Estimates, from a fitted model

For each compound: ML-estimated mean atomic volume [Å³/atom]; ML-estimated Debye temperature [K]; ML-estimated modulus of compression [GPa]
CsTlMo3O10 (cesium thallium molybdenum oxide), 16.3, 230, 38.8
Cd15Cu2P15I11, 27, 190, 35.1
Ba2Ni7Au, 16.8, 250, 93
BaZnSe2O6 (P21/c, #14), 16.4, 270, 36.9
Y6Cr3H8C14Se2, 11.9, 390, 64
Pr2BaTi3O10 (praseodymium barium titanium oxide), 12.9, 470, 131
C8H5CoO3Se2, 13.1, 240, 13.9
RhGe0.2Te1.8, 22, 240, 102
Sc0.87Yb0.13BO3, 10.5, 630, 165
BaSr4Ga2O8 (barium strontium gallium oxide), 15.5, 380, 94
BaMn3Bi2O (barium manganese bismuth oxide), 24, 200, 44.7
Na14Cr2N8O, 14.7, 420, 49.4
Sr2TlRuW2O12, 13.4, 310, 105
HfCu2H12O6F8, 9.4, 370, 33.2
NaTiAsO5 (Pna21, #33), 12.7, 500, 81
Pd2H3C4SN2Cl (P-1, #2), 14.0, 210, 18.5
Re0.06Mn2.94Ge (rhenium manganese germanide), 13.4, 390, 75
NaZnC3N3 (P21/c, #14), 18.2, 210, 20.7
GaH8Cl3OF4, 13.5, 200, 9.9
RbBiWCl2O4, 20, 190, 28.3
CsZr2Nb3O12 (R-3c), 15.8, 370, 75
ZnPH6NO5, 9.3, 390, 32.2
BaCoClO2, 18.2, 250, 54
SrCu2Se2 (strontium copper selenide), 21, 230, 59
intermetallic YMnAl, 20, 350, 75
Mg2Al2ErTi2Au4, 18.0, 260, 114
intermetallic GdHgPd, 21, 180, 86
Ga4HgAs4S, 23, 280, 71
Li2IrSO6, 10.7, 390, 74
sodium tetrasilicate, 10.7, 690, 107
LiBiSeS, 23, 220, 43.0
intermetallic Hg2Pr, 25, 170, 62